Crystal & Symmetry & System & Theory & Remark & (0/1+) donor level above the valence band [eV] \\
\hline
perovskite lanthanum rhodium oxide & - & B_O & ML-r2SCAN with HSE06 band edges & further charges may be stable & 1.1 \\
orthorhombic In₂AlN₃ & Cmc2₁, orthorhombic & Hᵢ & ML-r2SCAN with HSE06 band edges & further charges may be stable & 2.1 \\
orthorhombic indium titanate & Pnma, orthorhombic & N_O & ML-r2SCAN with HSE06 band edges & further charges may be stable & 1.6 \\
α-trigermanium tetranitride & - & S_N & ML-DD-RSH-CAM & further charges may be stable & 3.8 \\
trigonal Ag₂ScInO₄ & P3̄m1, trigonal & C_O & ML-hybrid DFT (HSE06) & further charges may be stable & 0.9 \\
orthorhombic ThCdO₃ & Pnma, orthorhombic & Thᵢ & ML-r2SCAN with HSE06 band edges & further charges may be stable & 3.6 \\
Ru2Ge3 & Pbcn & Sb on Ge's site & ML-r2SCAN with HSE06 band edges & further charges may be stable & 0.9 \\
orthorhombic BaSr₃LaTcO₉ & Cmmm, orthorhombic & Ho_Ba & ML-r2SCAN with HSE06 band edges & further charges may be stable; 4f levels left out & 1.9 \\
InB15As8P8 & C2 & S on P's site & ML-hybrid DFT (HSE06) & further charges may be stable & 1.5 \\
orthorhombic Sr₃WN₄ & Pmn2₁, orthorhombic & C_N & ML-r2SCAN with HSE06 band edges & further charges may be stable & 0.6 \\
tetragonal ordered MgGe₀.₅Si₀.₅As₂ & I4̄, tetragonal & Si_Mg & ML-r2SCAN with HSE06 band edges & further charges may be stable & 1.3 \\
monoclinic TiSnO₃ & P2₁/m, monoclinic & Nb_Ti & ML-DD-RSH-CAM & further charges may be stable & 2.4 \\